Predictions of a model fitted to DFT for possibly hypothetical materials (not calculations).

| formula | symmetry | system | theory | result |
|---|---|---|---|---|
| K2W(S2)4 | P21/c | - | ML-G0W0 with spin-orbit coupling | predicted band gap 2.96 eV |
| non-crystalline Te-Ge-S (16 at.% Ge and 16 at.% S, balance Te) | - | - | an ML model of a learned potential | ρ_mass 5.00 g/cc |
| ZrPdAuAl | P63mc | (10-10) surface | ML-r2SCAN | γ_surf 1.82 J/m2 |
| hexagonal Bi2 La6 Ru1 | P6̄2m, no. 189 | - | ML-r2SCAN | ρ(300 K) 227 μΩ-cm |